ML estimates for real and hypothetical materials (not calculations).

* Y2C(0001) (R-3m) on Ba2ZnAs2(010) (Ibam): ML-r²SCAN+rVV10 with HSE06 band edges (remark: this method failed a lab check) Schottky barrier height for electrons 0.13 eV
* LiPd(0001) (P-6m2) on Si3N4(10-10) (P6_3/m), lattice match 3: ML-r²SCAN+rVV10 with HSE06 band edges (remark: this method failed a lab check) Schottky barrier height for electrons 3.54 eV
* Mo2GaC(0001) (P6_3/mmc) on LiCl(100) (Fm-3m): ML-r²SCAN+rVV10 with HSE06 band edges (remark: this method failed a lab check) Schottky barrier height for electrons 2.97 eV
* FeCo(110) (Pm-3m) on Ca2Ga2O5(010) (Ima2): ML-r²SCAN+rVV10 with HSE06 band edges (remark: this method failed a lab check) Schottky barrier height for electrons 0.90 eV